Estimates, from a fitted model

Each compound, then its ML-estimated volume per atom [Å³]
intermetallic CoAu: 14.13
KFeI4: 39.6
BaGa2As2O7: 16.62
MgCdP4H4O10 (C2/c, #15): 12.09
vanadium nickel antimonide (VNiSb2): 18.26
intermetallic HoInCu1.98Pd0.02: 17.78
Dy2Te2S2CoO14: 13.53
Ba4Sm2Zn0.02Cu1.98O9 (P-4n2, #118): 16.50